Estimates, from a fitted model

Columns: ML-estimated highest Γ-point phonon frequency [cm⁻¹]; ML-estimated formation enthalpy per atom [eV/atom]; ML-estimated bulk modulus [GPa]
Ga3SbO7, 885, -2.07, 179
Sr2AgSi3, 396, -0.49, 62
MnTl2Cl4 (manganese thallium chloride), 225, -1.31, 20.1
As2Cs3Mg2SbSr, 252, -0.85, 21.1
Tb2MnO4 (terbium manganese oxide), 631, -3.36, 144
CaO7P2W2, 1039, -2.43, 88
BaRb2Hg2O4 (P4/nbm), 637, -1.43, 35.8
Ag2GeMgS4, 409, -0.66, 58
Cu2Li4O16V3Y3, 919, -2.65, 97
Sm0.42Y0.58TiFePbO6, 731, -2.65, 136
orthorhombic Li2PdCl4 (lithium palladium chloride) (Cmce), 407, -1.52, 20.6
CuGeNa2O4, 817, -1.75, 68
Pb0.85Ge0.15Se, 73.8, -0.46, 48.1
KFe2F7 (potassium iron fluoride), 630, -2.69, 48.4
Hg0.9Cd0.1Te (mercury cadmium telluride), 151, -0.20, 43.6
F (Cmce), 1147, -0.22, 3.89
BaAl2S4 (barium aluminum sulfide), 525, -1.81, 37.6
O4SSiTm2, 962, -3.36, 127
Gd2NbI11 (gadolinium niobium iodide), 209, -1.07, 12.9
InN4PZn2, 951, -0.51, 176
Nd2O2CN2, 1885, -2.28, 114
Ca2Re2O7 (calcium rhenium oxide), 738, -2.37, 173
LaNa3Br6 (lanthanum sodium bromide), 190, -2.01, 17.6
TiSe4, 344, -0.74, 23.7